Estimates for ideal, clean interfaces

We ran ML-estimated r²SCAN+rVV10 on the Hf (0001)/Ti-terminated aluminium diboride-type TiB2 (0001) interface (remark: this method has passed no lab check, and failed one on pairs that react) and found that its separation work is 4.44 J m-2.

We ran ML-estimated r²SCAN+rVV10 on RuO2 (100) with a ScB12 (110) overlayer and found that its ideal work of separation (W_sep) is 4.23 J m-2.

We ran ML-estimated r²SCAN+rVV10 on Sr4As2O (001) with a LuPd (110) overlayer (remark: this method failed a lab check: work of separation) and found that its ideal work of separation (W_sep) is 1.4 J m-2.

When ScRh3 (110) with a ScAl3 (111) overlayer is calculated with ML-estimated r²SCAN+rVV10, the ideal work of separation (W_sep) is 4.47 J m-2.

We ran ML-estimated r²SCAN+rVV10 on R-3 Mo3Te4(10-11) on P212121 BeO2H2(001) (remark: this method failed a lab check: work of separation) and found that its ideal work of separation (W_sep) is 0.28 J m-2.

When TbAs (100) with a WC (10-10) overlayer is calculated with ML-estimated r²SCAN+rVV10, the ideal work of separation (W_sep) is 2.26 J m-2.

When the Rh (111)/C40-type TaSi2 (0001) interface is calculated with ML-estimated r²SCAN+rVV10 (remark: this method has passed no lab check, and failed one on pairs that react), the separation work is 5.2 J m-2.

When InBO3 (10-14) with a MgWO4 (110) overlayer is calculated with ML-estimated r²SCAN+rVV10, the ideal work of separation (W_sep) is 1.58 J m-2.

When TaAs (001) with a TmIn3 (110) overlayer is calculated with ML-estimated r²SCAN+rVV10, the ideal work of separation (W_sep) is 2.88 J m-2.

We ran ML-estimated r²SCAN+rVV10 on SiSe2 (100) with a FePt (001) overlayer (remark: this method failed a lab check: work of separation) and found that its ideal work of separation (W_sep) is 2.07 J m-2.

When YB12 (110) with a K (110) overlayer is calculated with ML-estimated r²SCAN+rVV10, the ideal work of separation (W_sep) is 1.4 J m-2.

We ran ML-estimated r²SCAN+rVV10 on MoN (11-20) with a β-Co (111) overlayer and found that its ideal work of separation (W_sep) is 3.58 J m-2.

We ran ML-estimated r²SCAN+rVV10 on Ibam Ti6Ge5(010) on Pm-3m Po(100) and found that its ideal work of separation (W_sep) is 1.68 J m-2.

We ran ML-estimated r²SCAN+rVV10 on MoO3 (100) with a KBr (110) overlayer and found that its ideal work of separation (W_sep) is 0.2 J m-2.

When Pd2Si (10-10) with a RuAl (111) overlayer is calculated with ML-estimated r²SCAN+rVV10, the ideal work of separation (W_sep) is 4.18 J m-2.

We ran ML-estimated r²SCAN+rVV10 on ZrGe2 (021) with a PtGe2 (010) overlayer and found that its ideal work of separation (W_sep) is 1.71 J m-2.